Q: What does ML-r2SCAN with HSE06 band edges give for a native oxygen interstitial in TiBa4GeO8 (space group R3m, No. 160) (remark: further charges may be stable)?
A: The (+/0) level relative to the valence band maximum is 0.88 eV.

Task: estimate the ML-DD-RSH-CAM result for Hf on Ta's site in RbTaS3 (space group Pnma) (remark: further charges may be stable).
Answer: (+/0) level relative to the valence band maximum 0.64 eV

Task: estimate the ML-DD-RSH-CAM result for antisite magnesium on the zinc sublattice in WZnMg2N4 (space group R-3m, No. 166) (remark: further charges may be stable).
Answer: (+/0) level relative to the valence band maximum 0.02 eV

Q: What does ML-r2SCAN with HSE06 band edges give for antisite lead on the barium sublattice in Hf2PbBa2O7 (space group P4/nmm, No. 129) (remark: further charges may be stable)?
A: The (+/0) level relative to the valence band maximum is 0.67 eV.